Estimates, from a fitted model

For each compound: ML-estimated phonon thermal conductivity [W m⁻¹ K⁻¹]; ML-estimated characteristic Debye temperature [K]; ML-estimated bulk modulus [GPa]; ML-estimated total thermal conductivity [W/(m K)]
SiBiS3 | 1.80 219 35.3 1.14
TbNi0.74Bi1.824As0.076 | 1.49 186 78 10.8
Mg3Sb1.5Bi0.196As0.294Te0.01 | 0.87 228 43.8 1.27
AlCa3Sb3 | 1.44 253 41.2 1.52
In0.788Ga0.1391Te | 0.83 166 28.2 0.80
Nb0.86CoO0.1Sb0.9 | 3.88 361 155 5.4
Ga3AsSe3 (Cm) | 5.4 257 47.5 2.43
Sr0.94Fe3.94Sb12.08Ru0.06 | 1.68 289 89 1.76
Cu4EuP2 | 2.13 273 87 13.1
EuSi2As3 | 4.03 270 48.8 4.27
BrAuGe | 1.26 137 26.0 1.14
Tb4YAsS9 | 1.25 297 74 0.84
Hf0.06Zr0.94Zn2 | 5.4 332 109 19.3
SnCu3P7 | 3.94 387 79 3.26
AgKSb4 | 0.71 156 29.3 3.53
Ba3.76Ca0.24Eu0.94Sb12.08 | 0.58 169 33.8 0.65
BiNi2GaZr2 | 5.5 351 125 5.3
Hf2O2Pb | 7.0 233 122 11.9
HfAl0.54Zn2.46 | 4.98 324 108 29.2
RhPrGe | 3.03 247 103 7.1
Sr0.94Al0.05Rh3.95Sb12.08 | 1.98 253 94 2.04
LiSiSe2 | 3.00 237 30.9 2.93
CaMn1.96Mg0.04P2 | 5.4 365 64 4.56
Eu5Al2Sb6 | 1.15 196 41.1 1.25